Estimated by a model fitted to DFT

When P63/mmc Sr(10-11) on P63/mmc Cd(0001) is calculated with estimated r2SCAN+rVV10, the work of separation is 1.2 J/m².
When cubic LaMg (111) with a B2 VTc (111) overlayer is calculated with estimated r2SCAN+rVV10, the work of separation is 3.2 J/m².
We ran estimated r2SCAN+rVV10 on cubic ErAuSn (110) with an orthorhombic BaMgF₄ (010) overlayer and found that its work of separation is 0.8 J/m².
When monoclinic TaSb₂ (101̄) with a bcc Li (100) overlayer is calculated with estimated r2SCAN+rVV10, the work of separation is 1.8 J/m².
We ran estimated r2SCAN+rVV10 on 2H-AgAlO₂ (112̄0) with an orthorhombic Ag₃Sn (100) overlayer (remark: this method failed a lab check: work of separation) and found that its work of separation is 1 J/m².
We ran estimated r2SCAN+rVV10 on hcp Er (0001) with a tetragonal Mo₅Si₃ (110) overlayer and found that its work of separation is 3.6 J/m².
We ran estimated r2SCAN+rVV10 on trigonal BaMg₂As₂ (0001) with a fcc Cu (111) overlayer (remark: this method failed a lab check: work of separation) and found that its work of separation is 1.4 J/m².
When orthorhombic Ru₅Si₃ (110) with a tetragonal WSi₂ (101) overlayer is calculated with estimated r2SCAN+rVV10, the work of separation is 4.3 J/m².